A fitted model's guesses for possibly hypothetical materials.

Crystal  Space group  Case  Method  Result
SeCuAl2  Fm-3m  (110) surface  an ML model of the study of adsorption in HSE06+D4 (starting from r2SCAN's structures)  ΔE_S* (HSE06+D4) -1.6 eV
(10-4) monoclinic K2Be2O3 surface  P2_1/c  -  ML-r2SCAN meta-GGA  adsorption energy E_ads of H at the r2SCAN level 0.5 eV
(101) tetragonal Ni3IrZn4 surface  P4/mmm  -  an ML model of the study of adsorption in HSE06+D4 (starting from r2SCAN's structures)  ΔE_F* (HSE06+D4) -0.7 eV
(001) tetragonal LaMgO2 surface  P4/mmm  -  ML-RPBE  O adsorption energy (RPBE) -1.8 eV
(100) cubic Sm3MoN surface  Pm-3m  -  ML-RPBE  H adsorption energy (RPBE) -0.8 eV
(100) tetragonal Zn2GeSiAs4 surface  I-4  -  an ML model of the study of adsorption in HSE06+D4 (starting from r2SCAN's structures)  E_ads of CO (HSE06+D4) -0.7 eV
(111) cubic Ir surface  Fm-3m  -  ML-BEEF-vdW, on RPBE's structures  energy of adsorption Ead of hydrogen at the BEEF-vdW level -0.3 eV
(11-20) rhombohedral ZnHfO3 surface  R3c  -  ML-RPBE  O adsorption energy (RPBE) 1.9 eV
(001) orthorhombic MoNiRh2 surface  Pmmn  -  ML-r2SCAN meta-GGA  adsorption energy E_ads of O at the r2SCAN level -0.5 eV
(10-11) hexagonal TaN2 surface  P6/mmm  -  ML-RPBE  N adsorption energy (RPBE) 0.8 eV
NdPt2Si2  P4/nmm  (001) surface  an ML model of the study of adsorption in HSE06 (starting from r2SCAN's structures)  HSE06 adsorption energy of N -0.9 eV
(012) monoclinic NiTa3Si4 surface  P2_1/m  -  an ML model of the study of adsorption in HSE06 (starting from r2SCAN's structures)  HSE06 adsorption energy of H -0.5 eV
(001) monoclinic Mg4Zr4Ta2Mo6In2C9 surface  C2/m  -  ML-RPBE  RPBE Ead(CO) -0.2 eV
hillite (Ca2Zn(PO4)2·2H2O)  -  (001) surface plane  an ML model of the study of adsorption in HSE06+D4 (starting from r2SCAN's structures)  ΔE_S* (HSE06+D4) 1.3 eV
(010) monoclinic Ag2CdSiSeS3 surface  Cm  -  an ML model of the study of adsorption in HSE06 (starting from r2SCAN's structures)  HSE06 adsorption energy of H 0.9 eV
HfCrFe  Imma  (101) surface  ML-RPBE  RPBE Ead(OH) -1.9 eV